amorphous SiO₂/HfO₂ stack with an oxide layer whose cations are 50% cesium and 50% titanium by ML-r2SCAN meta-GGA (remark: a learned potential made the glass; this method failed a lab check; the HfO2 is largely crystalline) → Vth change -1.13 V
amorphous Si81Zr14La5 oxynitride with 74% N by ML-r2SCAN with HSE06's shift (remark: a learned potential made the glass; this method failed a lab check) → estimated E_Tauc 3.7 eV
Y₈Bi₇Te₉ in P4̄m2, #115 by ML-r2SCAN meta-GGA → incompressibility 59 GPa
SrLu₂O₆ in P3̄1m, #162, single Lu ↔ Sr site swap, charge: 0 by ML-r2SCAN meta-GGA → energy cost of swapping two nearby atoms 2.6 eV
Sr₂MgGe₂O₇ melilite by ML-r2SCAN, quasi-harmonic to first order → mean linear thermal expansion coefficient at room temperature from r2SCAN 10 ppm/°C
PmTaBr₈ in P2₁/c, #14 by ML-r2SCAN+rVV10 → average electron effective mass 3 mₑ
CsK₅I₆ in C2/m, #12 by ML-r2SCAN+rVV10 → average electron effective mass 0.3 mₑ
Zn4Ta2O9 in P-3c1, Zn and Ta on each other's sites, charge: 0 by ML-r2SCAN meta-GGA → energy cost of swapping two nearby atoms 1.4 eV